Predictions of a model fitted to DFT for real and hypothetical materials (not calculations).

ML-r2SCAN with HSE06 band edges predicts that the c-BN(001)–Sc3Si5 interface (remark: this method failed a lab check) has a φBn of 3.20 eV.
an ML model of the study of adsorption in HSE06+D4 (starting from r2SCAN's structures) gives the (001) surface of NbZr5MgN7 in C2/m a ΔE_ads of S (HSE06-D4) of -1.86 eV.
ML-DFT (r2SCAN) gives the (110) surface of InGaSb2 in I-42d a valence band maximum below the vacuum level of 4.72 eV.
ML-DFT (r2SCAN) predicts that Y4Ta12O35Se in Cm has an estimated electronic band gap of 1.95 eV.
ML-r2SCAN+rVV10 gives the rock salt-type MgO(001)/Ce(001) interface (remark: this method failed a lab check) a separation work of 0.78 J m⁻².
ML-r2SCAN+rVV10 with HSE06 band edges gives the X1 oxyorthosilicate-type La2SiO5(100)/Sn(100) interface a φBn of 2.58 eV.
ML-r2SCAN+U predicts that Ti2Mn6Ca7SrO20 in P1 has a shear modulus of 71 GPa.
ML-DFT (r2SCAN) gives melt-quenched amorphous La–Si–Sr–O–N (29.4 at.% La, 11.5 at.% Si, 1.7 at.% Sr, 34.4 at.% O and 22.9 at.% N) (remark: a learned potential made the glass) a formation energy of -2.55 eV per atom.
ML-r2SCAN+rVV10 gives CuCdOHCl2 in P-3m1 an estimated electronic band gap of 0.87 eV.
ML-hybrid DFT (HSE06) gives K2PdAs2Se6 in P-3 an ε_inf of 8.3.
ML-hybrid DFT (HSE06) gives melt-quenched amorphous Sc–Si–Ta–Y–O–N (13.2 at.% Sc, 11.5 at.% Si, 9.3 at.% Ta, 1.8 at.% Y, 55.2 at.% O and 9 at.% N) (remark: a learned potential made the glass) an estimated electronic gap counting tail states of 4.25 eV.
ML-hybrid DFT (HSE06) predicts that the (101) surface of lanthanum orthophosphate in I4_1/a (from the bulk band edges) has a valence band maximum below the vacuum level of 6.60 eV.
ML-r2SCAN+D3 gives melt-quenched amorphous GeS (atomic ratio Ge:S = 11:89) (remark: a learned potential made the glass) a formation energy of -0.05 eV per atom.
ML-r2SCAN+rVV10 with HSE06 band edges gives the K2NiF4-type Sr2TiO4(001)/Ir(001) interface a φBn of 0.70 eV.
ML-DFT (r2SCAN) predicts that PdSnF6 in R-3 has a conduction-band effective mass of 13.4 m0.
ML-r2SCAN+rVV10 with HSE06 band edges predicts that BaF2(110) on top of rhombohedral GeTe(11-20), lattice match 2 has a valence band offset ΔEv (positive if lower in GeTe) of -4.39 eV.
ML-DFT (PBEsol) predicts that the (011) surface of Nb5Ge4 in P1 has a work function φ of 4.38 eV.
ML-r2SCAN+rVV10 gives NaCsBr3 in I4/mmm a K0 of 17.3 GPa.
ML-DFT (r2SCAN) predicts that melt-quenched amorphous GeSiSbS (atomic ratio Ge:Si:Sb:S = 14:20:29:37) (remark: a learned potential made the glass) has a dielectric constant κ (static) of 14.3.
ML-r2SCAN+D3 gives amorphous As29S71 (remark: a learned potential made the glass) a formation energy of -0.01 eV per atom.
ML-DFT (r2SCAN) gives the Al_Fe + Fe_Al antisite pair in FeAl4ScGe2 in P-6m2 (charge: 0) a site-exchange energy for two neighboring atoms of 1.68 eV.
ML-DFT (r2SCAN) predicts that Ti4CaC2N3 in P2/c has an E_form of -1.42 eV per atom.
ML-r2SCAN+rVV10 with HSE06 band edges predicts that BaS(100) on top of trigonal SiO2(10-10) has a valence band offset ΔEv (positive if lower in SiO2) of 2.49 eV.
ML-DFT (r2SCAN) gives BaSr7 in P4/mmm a shear modulus of 6.2 GPa.
ML-DFT (r2SCAN) predicts that melt-quenched amorphous Si–Sc–O–N (32.2 at.% Si, 4.8 at.% Sc, 46 at.% O and 17 at.% N) (remark: a learned potential made the glass) has an estimated electronic gap counting tail states of 3.31 eV.
ML-DFT (r2SCAN) gives Al at infinite dilution in manganese metal in P4_132 an enthalpy of solution from the pure element of -0.66 eV.
ML-HSE06 with spin–orbit coupling gives the InAs0.75P0.25/In0.5Al0.25Ga0.25As heterojunction, coherently strained to (001)-oriented InP (remark: this method failed a lab check) a conduction band offset ΔEc (positive if lower in InAs0.75P0.25) of 0.30 eV.
ML-r2SCAN+rVV10 gives Mg3Sr9Si4O20 in P4/ncc a shear modulus of 67 GPa.
ML-DFT (r2SCAN) predicts that SrCu5 in P6/mmm has an electrical resistivity at 300 K of 8.9 μΩ-cm.
ML-DFT (r2SCAN) predicts that the (001) surface of SnK4As2F14 in P-1 has a valence band maximum below the vacuum level of 7.11 eV.
ML-r2SCAN+rVV10 predicts that Sn2LiRbI6 in R3 has a conduction-band effective mass of 0.49 m0.
ML-r2SCAN+U+rVV10 gives Fe2EuBr8 in C2/m an effective mass of a hole (m*h) of 21.9 m0.